- FeAl₂Ge(001) surface in No. 71: ML-RPBE RPBE-calculated adsorption energy E_ads for OH -1.0 eV
- Ac₂Mg₇V₂Cd₆N₁₄ in No. 164: ML-r2SCAN ε(0) 20
- non-crystalline Ge₅₅P₁₁S₃₄: ML-r2SCAN+D3 (remark: a learned potential made the glass) energy of formation -0.1 eV/atom
- PbTi₀.₂₅Sn₀.₇₅O₃/AgTaO₃ interface, pseudomorphic on BiScO₃(001): an ML model of a dielectric-dependent hybrid with spin–orbit coupling (remark: this method failed a lab check) band offset CBM(AgTaO₃) − CBM(PbSn₀.₇₅Ti₀.₂₅O₃) -0.1 eV
- Ga₀.₅In₀.₅P/Al₀.₈₇₅Ga₀.₁₂₅As₀.₈₇₅P₀.₁₂₅ interface, pseudomorphic on GaAs(110): ML-HSE06 with spin–orbit coupling (remark: this method failed a lab check) band offset CBM(Al₀.₈₇₅Ga₀.₁₂₅As₀.₈₇₅P₀.₁₂₅) − CBM(In₀.₅Ga₀.₅P) 0.0 eV
- Li₇Cu₆(110) surface in No. 230: an ML model of the study of adsorption in HSE06 (starting from r2SCAN+rVV10's structures) S adsorption energy (HSE06) -2.6 eV
- a-ZrO₂ with a largely disordered CdPt metal gate: ML-r2SCAN (remark: a learned potential made the glass; this method failed a lab check) effective work function 4.4 eV
- Mg₂Al₃Si₂ in No. 12: ML-r2SCAN bulk modulus K 73 GPa
- LiPb (101̄1) grown on TiSi₂ (111) (Fddd): ML-r2SCAN+rVV10 (remark: this method failed a lab check) work of separation 1.4 J m-2
- non-crystalline Sn₀.₄As₀.₃Se₀.₃: ML-r2SCAN with HSE06's shift (remark: a learned potential made the glass; this method failed a lab check) predicted optical gap E_opt from Tauc extrapolation 0.4 eV
- amorphous Mo38Sc35Ta27 oxide: ML-r2SCAN+rVV10 (remark: a learned potential made the glass) formation energy E_f -3.0 eV/atom
- Ba0.5Pb0.5HfO3/LaScO3 on LaAl0.75Y0.25O3(001): an ML model of a dielectric-dependent hybrid with spin–orbit coupling (remark: this method failed a lab check) band offset CBM(LaScO₃) − CBM(Ba₀.₅Pb₀.₅HfO₃) 1.9 eV
- Sn8CoZn2 in C2/m: ML-r2SCAN modulus of rigidity 20 GPa
- ZrSiO₄ (110) grown on LaBO₃ (011): ML-r2SCAN+rVV10 (remark: this method failed a lab check) work of separation 0.7 J m-2
- CsSb₂ in No. 12, Sb vacancy: ML-HSE06 (remark: further charges may be stable) acceptor level (0/-) above Ev 0.3 eV
- Re (0001)–single-layer PtTe₂ interface: ML-r2SCAN+rVV10 with HSE06 band edges (remark: this method failed a lab check) Ec − EF at the interface 0.9 eV